Surrogate-model predictions

Within ML-HSE06, a nearest-neighbor pair of interstitial Fe and substitutional Y on the Hf sublattice in polar orthorhombic HfO2 (remark: shallow levels aren't counted) is found to have a ε(+2/+1) referenced to the valence band edge of 2.06 eV. The 1NN complex of the Be_Al substitutional defect with Sn at a site normally held by Al in alpha-Al2O3 was studied in estimated HSE06 (remark: shallow levels aren't counted), where its +1/0 level, VBM-referenced equals 0.69 eV.